Estimated by a model fitted to DFT

R-3m GaGeTe(0001) with an I4/mmm Sr4As2O(001) overlayer | ML-predicted r²SCAN+rVV10 | work of separation per unit area 0.39 J m⁻²
Pnnm Ti2Se(010) with an I4/m Zr5Te4(100) overlayer | ML-predicted r²SCAN+rVV10 | work of separation per unit area 1.16 J m⁻²